Neural-network predictions.

Calculations on ZrFeCuF10 (P-31c) with ML-DFT-r2SCAN yield a modulus of rigidity of 41.6 GPa.